Ca<sub>2</sub>MoO<sub>14</sub>Se<sub>3</sub> (110) (C2/c) | ML-r2SCAN | E<sub>vac</sub> − E<sub>VBM</sub> 8.36 eV
Nd<sub>3</sub>ScTe<sub>8</sub>Tl<sub>4</sub> (0001) (R-3m) | ML-r2SCAN+rVV10 (remark: 4f levels left out) | E<sub>vac</sub> − E<sub>VBM</sub> 4.02 eV
O<sub>5</sub>RaV<sub>2</sub> (011) (Pmmn) | ML-r2SCAN | E<sub>vac</sub> − E<sub>VBM</sub> 3.71 eV
FeRuTe4(110) surface (P2/m, monoclinic) | ML-r2SCAN | E<sub>vac</sub> − E<sub>VBM</sub> 4.81 eV